Estimates for ideal, clean interfaces

ML-estimated r²SCAN+rVV10 run on iron(100) on top of gold(100) finished: W_sep = 4.08 J/m²
ML-estimated r²SCAN+rVV10 run on ditantalum boride (211) on top of copper dialuminide (211) finished: W_sep = 4.02 J/m²
ML-estimated r²SCAN+rVV10 run on Pm-3m HfRu(111) on P6/mmm VB2(10-12) finished: W_sep = 4.45 J/m²
ML-estimated r²SCAN+rVV10 run on digallium pentatelluride (101) on top of copper gallium diselenide (110) finished: W_sep = 0.72 J/m²